Approximate values from a learned model for materials that may not exist (not first-principles results):

NaTiNbO5 (space group #36) by ML-r²SCAN → ε(0) 31